ML estimates for materials that may not exist

P-3m1 Mg3Nb6O11(11-20) on F-43m BAs(110) by ML-r²SCAN+rVV10 (remark: this method failed a lab check) -> W_sep 1.6 J m-2
V2FeO5(001) surface in P-1 by ML-r2SCAN -> ionization energy 4.5 eV
NiTiO3(0001)/Y2SiO5(20-1) stack by ML-r²SCAN+rVV10 with HSE06 band edges -> ΔEv (NiTiO3 relative to Y2SiO5) 0.6 eV
LaZn5/GaN(0001) interface by ML-r2SCAN -> specific interface energy γi 1.1 J m-2
Ni3Zn/a-SiO2 by ML-r2SCAN (remark: a learned potential made the glass) -> work of separation with slabs frozen at the interface geometry 0.6 J m-2
Pt4Ag6Zn3Y3 in P4/mmm by ML-r2SCAN -> compression modulus 113 GPa
TiRe/InGaAs2(001) interface by ML-r2SCAN -> specific interface energy γi 0.3 J m-2
amorphous Al71Cu17La12 oxide by ML-r²SCAN+rVV10 (remark: a learned potential made the glass) -> modulus of elasticity in tension 125 GPa